README: all listed values are machine-learned estimates of what the stated method would give and should not be cited as calculations or measurements. Some random noise has been added.

Estimated film-substrate work of separation (including relaxation, with the impurity remaining on the surface where it is more stable) for a layer of Tl(0001) on a substrate of HfO2(210) (polar orthorhombic hafnia structure) with O at a coverage of 2.00 ML sandwiched between them (remark: not checked against measurements) (ML-r2SCAN): 0.9 J/m².
Question: For the interface between Sb(0001) and MnP-type NiGe(011) containing 11.9 atoms/nm² of Mg (remark: this method has passed no lab check, and failed one on pairs that react), what is the film-substrate work of separation (including relaxation, with the impurity remaining on the surface where it is more stable) in ML-r2SCAN+rVV10? Answer: about 1.5 J/m².
The table lists the ML-r2SCAN+rVV10 relaxed separation energy per unit area for an interface holding a sheet density of 9.1e14 B atoms per cm² between NiAl(110) and antifluorite-type Li2O(110) (remark: this method failed a lab check: a work of adhesion's change between two substrates) as 1.9 J/m².
With ML-r2SCAN, the relaxed adhesion energy (work per area to split the interface, minimized over which surface keeps the impurity) for Zn(0001) bonded to NbB(111) (CrB structure) with an amount of N equivalent to 0.43 ML in between (remark: not checked against measurements) is 1.0 J/m².
For Cu(001) on corundum-type Al2O3(11-20) with F at a coverage of 1/4 ML trapped beneath the film (remark: not checked against measurements), ML-r2SCAN gives the relaxed separation work (lower of the values for leaving the impurity on the film or on the substrate) as 1.7 J/m2.
When Hf-ended HfB2(0001) (aluminium diboride structure) covered first with B at a dose of 1.3e15 cm^-2 and then with Ag(111) (remark: this method has passed no lab check, and failed one on pairs that react) is treated with ML-r2SCAN+rVV10, the impurity-modified work of separation is 2.6 J/m2.
We report the ML-r2SCAN+rVV10 relaxed separation energy per unit area for Au(111) on wurtzite-type BeO(11-20) with Cl at a coverage of 0.13 ML trapped beneath the film (remark: this method failed a lab check: a work of adhesion's change between two substrates) as 0.32 J/m2.
The ML-r2SCAN+rVV10 functional places the work of separation (relaxed separated slabs minus the joined interface, per unit area, with the impurity on its preferred side) for Ru(0001)/SrO(110) (rock salt structure) with 0.83 ML of Si between film and substrate (remark: this method failed a lab check: a work of adhesion's change between two substrates) at 2.07 J/m2.
